* Rb2TcCl5F [I4mm]: ML-r2SCAN+rVV10 hole effective mass 3.8 m0
* cubic Fr₂B₁₂H₁₂ [Fm3̄, cubic]: ML-r²SCAN hole effective mass 12.1 m0
* rhombohedral Cs₂K₃CuSb₂ [R3̄m, rhombohedral]: ML-r2SCAN+rVV10 hole effective mass 1.93 m0
* C7H11Cl4N2Sb [Cm]: ML-r2SCAN+rVV10 hole effective mass 4.4 m0
* triclinic AlCdGaAs₄S₇O₇ [P1, triclinic]: ML-r2SCAN+U hole effective mass 4.3 m0
* monoclinic C₁₄H₁₉NO [P2₁, monoclinic]: ML-r2SCAN+U hole effective mass 10.9 m0
* monoclinic CsLiYCl₅ [C2/c, monoclinic]: ML-r2SCAN+rVV10 hole effective mass 5.4 m0
* orthorhombic AcZnCd₄As₃O₁₀ [Pnma, orthorhombic]: ML-r²SCAN hole effective mass 2.44 m0
* triclinic IrTcS₄ [P1̄, triclinic]: ML-r2SCAN+rVV10 hole effective mass 1.16 m0
* SrSnGeO5 [P-1]: ML-r²SCAN hole effective mass 3.9 m0
* orthorhombic NaNpAlMoPO₈ [Pnma, orthorhombic]: ML-r²SCAN hole effective mass 18.4 m0
* triclinic Rb₅TcAuI₄Cl₄ [P1̄, triclinic]: ML-r2SCAN+rVV10 hole effective mass 7.7 m0
* triclinic La₆Y₄Hf₃AsO₂₁ [P1, triclinic]: ML-r²SCAN hole effective mass 12.1 m0
* trigonal Pb₇ZrO₁₆ [P3̄m1, trigonal]: ML-r²SCAN hole effective mass 2.71 m0
* orthorhombic CsAlTiO₄ [Imm2, orthorhombic]: ML-r²SCAN hole effective mass 4.6 m0
* monoclinic HoAgS₂ [C2/m, monoclinic]: ML-r2SCAN+rVV10 hole effective mass 0.76 m0